Machine-learning estimates, not calculations

| compound | system | theory | remark | result |
|---|---|---|---|---|
| α-GaN | Al in place of one Ga atom paired with a Cr interstitial | ML-HSE06 | shallow levels aren't counted | location of ε(+3/+2) above the valence band edge 0.58 eV |
| α-quartz SiO2 | Fe interstitial next to a Na atom at an interstitial site | surrogate HSE06 | shallow levels aren't counted | +3/+2 ionization level above the VBM 0.73 eV |